Estimated by a model fitted to DFT

[surrogate r²SCAN+rVV10] orthorhombic Ti6Ge5 (110)/corundum-type Mg4Nb2O9 (0001) (remark: this method failed a lab check: work of separation): ideal work of separation (W_sep) = 0.86 J m⁻²